# Surrogate-model predictions for materials that may not exist (not simulated directly)

Tb/Ga$_{2}$AsSb(110) / ML-r2SCAN with HSE06 band edges (remark: this method failed a lab check; 4f levels left out) / E$_{c}$ − E$_{F}$ at the interface: 0.07 eV
VZn3 on diamond(001) / ML-r2SCAN with HSE06 band edges (remark: this method failed a lab check) / E$_{c}$ − E$_{F}$ at the interface: 4.18 eV
Zr$_{5}$Ge$_{3}$/AlP(110) / ML-r2SCAN with HSE06 band edges (remark: this method failed a lab check) / E$_{c}$ − E$_{F}$ at the interface: 0.52 eV
HfNi$_{2}$Ga/In$_{2}$AsP(001) / ML-r2SCAN with HSE06 band edges (remark: this method failed a lab check) / E$_{c}$ − E$_{F}$ at the interface: -0.13 eV
YGa$_{2}$/InP(100) / ML-r2SCAN with HSE06 band edges (remark: this method failed a lab check) / E$_{c}$ − E$_{F}$ at the interface: 0.15 eV
HfMo$_{2}$/AlN(000$\bar{1}$) / ML-r2SCAN with HSE06 band edges (remark: this method failed a lab check) / E$_{c}$ − E$_{F}$ at the interface: 1.21 eV
YGa/ZnSe(110) / ML-r2SCAN with HSE06 band edges (remark: this method failed a lab check) / E$_{c}$ − E$_{F}$ at the interface: 0.35 eV
Sc$_{5}$Si$_{3}$/3C-SiC(100) / ML-r2SCAN with HSE06 band edges (remark: this method failed a lab check) / E$_{c}$ − E$_{F}$ at the interface: 0.25 eV